Estimated by a model fitted to DFT

{"formula": "tetragonal Zr₅Te₄(100)/δ-Ni₂Si(001) interface", "xc": "ML-predicted r2SCAN+rVV10", "separation work [J/m2]": 1.88}
{"formula": "β′-TaRu(110)/tetragonal TaAs(001) interface", "xc": "ML-predicted r2SCAN+rVV10", "separation work [J/m2]": 5.3}